Machine-learning estimates, not calculations

## tetragonal CuGaSe2(103) with a tetragonal TiAl(001) overlayer
surrogate r2SCAN+rVV10 results
remark: this method failed a lab check: work of separation
work of separation: 3.32 J/m²

## hexagonal Sm(0001) with a C40 NbGe2(0001) overlayer
surrogate r2SCAN+rVV10 results
work of separation: 2.96 J/m²

## bcc V(110) with a hexagonal Ti2GaC(10-10) overlayer
surrogate r2SCAN+rVV10 results
work of separation: 3.06 J/m²

## trigonal Ta2C(10-10) with a cubic Mo3Ga(110) overlayer
surrogate r2SCAN+rVV10 results
work of separation: 5.62 J/m²

## tetragonal LaOF(001) with a TaN(11-20) [P-62m] overlayer
surrogate r2SCAN+rVV10 results
remark: this method failed a lab check: work of separation
work of separation: 1.01 J/m²

## Ir(111) on SnO2(100) (rutile structure)
surrogate r2SCAN+rVV10 results
remark: this method failed a lab check: a work of adhesion's change between two substrates
work of separation: 1.58 J/m²

## mullite-type Bi2Al4O9(010) with a tetragonal Hf5Te4(110) overlayer
surrogate r2SCAN+rVV10 results
remark: this method failed a lab check: work of separation
work of separation: 1.14 J/m²

## P63/mmc Pm(0001) on Fm-3m Cs2GeF6(111)
surrogate r2SCAN+rVV10 results
remark: this method failed a lab check: work of separation
work of separation: 0.67 J/m²

## Hf(0001) on a LaAlO3(11−20) substrate
surrogate r2SCAN+rVV10 results
remark: this method failed a lab check: a work of adhesion's change between two substrates
work of separation: 2.3 J/m²

## pyrochlore Bi2Ru2O7(100) with a cubic LaZn(100) overlayer
surrogate r2SCAN+rVV10 results
work of separation: 5.36 J/m²

## Pm-3m YB6(111) on Pnma LaInO3(110)
surrogate r2SCAN+rVV10 results
remark: this method failed a lab check: work of separation
work of separation: 1.95 J/m²

## cubic CdS(111)A with a rhombohedral RbTmS2(0001) overlayer
surrogate r2SCAN+rVV10 results
work of separation: 0.33 J/m²

## cubic ScAuSn(110) with an orthorhombic PdGe(101) overlayer
surrogate r2SCAN+rVV10 results
remark: this method failed a lab check: work of separation
work of separation: 2.22 J/m²

## Pnnm FeSe2(001) on R-3 La4Ti3O12(01-12)
surrogate r2SCAN+rVV10 results
work of separation: 0.71 J/m²

## defect chalcopyrite ZnAl2Se4(001) with a cubic ScAs(100) overlayer
surrogate r2SCAN+rVV10 results
remark: this method failed a lab check: work of separation
work of separation: 1.17 J/m²

## Ruddlesden-Popper Ba2ZrS4(001) with a fcc Al(111) overlayer
surrogate r2SCAN+rVV10 results
remark: this method failed a lab check: work of separation
work of separation: 0.76 J/m²

## orthorhombic BaCeO3(001) with a bcc Na(110) overlayer
surrogate r2SCAN+rVV10 results
remark: this method failed a lab check: work of separation
work of separation: 0.68 J/m²

## hexagonal CdS(11-20) with a cubic PbSe(111) overlayer
surrogate r2SCAN+rVV10 results
work of separation: 0.42 J/m²

## rhombohedral TlBiTe2(0001) with a trigonal La2O3(01-11) overlayer
surrogate r2SCAN+rVV10 results
work of separation: 0.27 J/m²

## cubic Xe(111) with a monoclinic Pt3Si(10-1) overlayer
surrogate r2SCAN+rVV10 results
remark: this method failed a lab check: work of separation
work of separation: 0.28 J/m²

## cubic MgSe(100) with a rock-salt TbTe(100) overlayer
surrogate r2SCAN+rVV10 results
remark: this method failed a lab check: work of separation
work of separation: 0.49 J/m²

## P63/mmc Co(10-11) on Pnnm RuP2(010)
surrogate r2SCAN+rVV10 results
remark: this method failed a lab check: work of separation
work of separation: 3.45 J/m²

## hexagonal PtSn(10-11) with a rhombohedral Ni3Se2(10-11) overlayer
surrogate r2SCAN+rVV10 results
work of separation: 1.6 J/m²

## cubic GaP(100) with a cubic Nb3Sn(111) overlayer
surrogate r2SCAN+rVV10 results
remark: this method failed a lab check: work of separation
work of separation: 3.05 J/m²

## Pmmn Cu3Sn(021) on R-3m Ca2AsI(0001)
surrogate r2SCAN+rVV10 results
remark: this method failed a lab check: work of separation
work of separation: 0.28 J/m²

## tetragonal NbP(101) with an α2-Ti3Al(0001) overlayer
surrogate r2SCAN+rVV10 results
work of separation: 4.15 J/m²

## hexagonal WS2(0001) with a hcp Os(0001) overlayer
surrogate r2SCAN+rVV10 results
remark: this method failed a lab check: work of separation
work of separation: 1.15 J/m²

## Os(0001) on an YPO4(100) substrate
surrogate r2SCAN+rVV10 results
remark: this method failed a lab check: a work of adhesion's change between two substrates
work of separation: 0.85 J/m²

## hexagonal ZrNi3(0001) with a rock-salt HgPo(100) overlayer
surrogate r2SCAN+rVV10 results
work of separation: 2.43 J/m²

## Pm-3m HfRu(110) on P42/mmc PtS(110)
surrogate r2SCAN+rVV10 results
remark: this method failed a lab check: work of separation
work of separation: 3.1 J/m²

## F-43m ErAuSn(110) on P63/mmc WSe2(0001)
surrogate r2SCAN+rVV10 results
work of separation: 0.8 J/m²

## Fm-3m Au(110) on Fm-3m DyH2(110)
surrogate r2SCAN+rVV10 results
work of separation: 2.57 J/m²